Approximate values from a learned model for materials that may not exist (not simulated directly):

Compound & Method & Remark & Schottky barrier to the conduction band [eV] \\
\hline
tetragonal iron palladium (101)/rhombohedral rubidium iodate (11$\bar{2}$0) interface & ML-r2SCAN+rVV10 with HSE06 band edges & this method failed a lab check & 1.2 \\
Pbam Ru5Si3(010) on I4/mmm K2HgO2(101), fit 3 & ML-r2SCAN+rVV10 with HSE06 band edges & this method failed a lab check & 0.7 \\
cubic scandium trialuminide (111)/cubic sodium selenide (111) interface & ML-r2SCAN+rVV10 with HSE06 band edges & this method failed a lab check & 1.0 \\
tetragonal copper dialuminide (110)/rhombohedral bismuth triiodide (0001) interface & ML-r2SCAN+rVV10 with HSE06 band edges & this method failed a lab check & -0.2 \\
C49 zirconium disilicide (001)/tetragonal Ba$_3$In$_2$O$_6$(001) interface & ML-r2SCAN+rVV10 with HSE06 band edges & this method failed a lab check & -0.3 \\
α-Co$_2$Si(001)/cubic indium arsenide (110) interface, lattice match 2 & ML-r2SCAN+rVV10 with HSE06 band edges & this method failed a lab check & -0.5 \\
cubic niobium-tin(100)/orthorhombic copper cadmium germanium sulfide (010) interface & ML-r2SCAN+rVV10 with HSE06 band edges & this method failed a lab check & 0.9 \\
rhombohedral HgIn(01$\bar{1}$2)/rhombohedral ferric oxide (01$\bar{1}$2) interface & ML-r2SCAN+rVV10 with HSE06 band edges & this method failed a lab check & 1.0 \\
rhombohedral Ti$_8$C$_5$(01$\bar{1}$2)/rhombohedral copper aluminum oxide (01$\bar{1}$2) interface & ML-r2SCAN+rVV10 with HSE06 band edges & this method failed a lab check & 1.4 \\
tetragonal dimolybdenum nitride (100)/chalcopyrite copper aluminum ditelluride (110) interface & ML-r2SCAN+rVV10 with HSE06 band edges & this method failed a lab check & 1.3 \\
cubic yttrium phosphide (100)/orthorhombic GeAsSe(001) interface & ML-r2SCAN+rVV10 with HSE06 band edges & this method failed a lab check & 0.6 \\
P21/m TaSe3(10-1) on Pmn21 Te2SO7(110) & ML-r2SCAN+rVV10 with HSE06 band edges & this method failed a lab check & 2.2 \\
cubic praseodymium dihydride (111)/tetragonal bismuth oxyselenide (112) interface & ML-r2SCAN+rVV10 with HSE06 band edges & this method failed a lab check; 4f levels left out & -0.7 \\
CuAu-type NbIr(101)/rhombohedral barium titanate (11$\bar{2}$0) interface & ML-r2SCAN+rVV10 with HSE06 band edges & this method failed a lab check & 0.2 \\
orthorhombic palladium monogermanide (011)/chalcopyrite silver aluminum telluride (101) interface & ML-r2SCAN+rVV10 with HSE06 band edges & this method failed a lab check & 1.2 \\
Cmcm TiSi2(021) on R3c BiAlO3(11-20) & ML-r2SCAN+rVV10 with HSE06 band edges & this method failed a lab check & 0.7 \\
tetragonal Sr$_2$Nb$_5$O$_9$(001)/orthorhombic copper antimony disulfide (001) interface & ML-r2SCAN+rVV10 with HSE06 band edges & this method failed a lab check & 0.4 \\
P-62m Pd2Si(11-21) on P42/mnm TiO2(101) & ML-r2SCAN+rVV10 with HSE06 band edges & this method failed a lab check & 0.5 \\
cubic ScPd$_3$(110)/orthorhombic Si$_2$CN$_4$(100) interface & ML-r2SCAN+rVV10 with HSE06 band edges & this method failed a lab check & 3.2 \\
tetragonal dititanium nitride (110)/chalcopyrite-type CuPN$_2$(110) interface & ML-r2SCAN+rVV10 with HSE06 band edges & this method failed a lab check & 2.0 \\
hexagonal YGa$_2$(10$\bar{1}$1)/orthorhombic strontium stannate (001) interface & ML-r2SCAN+rVV10 with HSE06 band edges & this method failed a lab check & -0.1 \\
fcc copper(110)/cubic indium phosphide (110) interface & ML-r2SCAN+rVV10 with HSE06 band edges & this method failed a lab check & 0.4 \\
tetragonal titanium trialuminide (112)/orthorhombic germanium monosulfide (100) interface & ML-r2SCAN+rVV10 with HSE06 band edges & this method failed a lab check & 0.7 \\
NaCl-type terbium arsenide (100)/columbite-type magnesium niobate (100) interface & ML-r2SCAN+rVV10 with HSE06 band edges & this method failed a lab check; 4f levels left out & 1.3 \\